Estimates for ideal, clean interfaces

Formula	Method	Remark	W_sep [J/m²]
P63/mmc Nb4AlC3(0001) on Pm-3n W(100)	ML-r²SCAN+rVV10	-	5.28
cubic Nb₃Sn (100)/orthorhombic HfTe₅ (010)	ML-r²SCAN+rVV10	-	1.79
cubic ScPt₃ (100)/tetragonal Hf₃Ge₂ (111)	ML-r²SCAN+rVV10	-	4.64
TaN (11-20) [P-62m]/monoclinic Co₂Al₉ (001)	ML-r²SCAN+rVV10	-	2.92
Pa-3 PdAs2(100) on Pm-3m NiAl(110)	ML-r²SCAN+rVV10	-	1.87
hexagonal Zr₅Si₃ (10-10)/hexagonal Zn (0001)	ML-r²SCAN+rVV10	-	2.95
orthorhombic Y₄C₅ (010)/cubic BaF₂ (111)	ML-r²SCAN+rVV10	this method failed a lab check: work of separation	1.05
orthorhombic Cr₃C (011)/cubic ZrW₂ (110)	ML-r²SCAN+rVV10	-	6.58
Fm-3m Co2FeSi(110) on Pm-3m CuAu3(110)	ML-r²SCAN+rVV10	-	3.12
orthorhombic CaPtO₃ (110)/cubic PbF₂ (110)	ML-r²SCAN+rVV10	-	1.25
cubic Ni₃Si (100)/tetragonal HfH₂ (101)	ML-r²SCAN+rVV10	-	3.91
NbSi₂ (11−21)–W (110) interface	ML-r²SCAN+rVV10	this method has passed no lab check, and failed one on pairs that react	4.62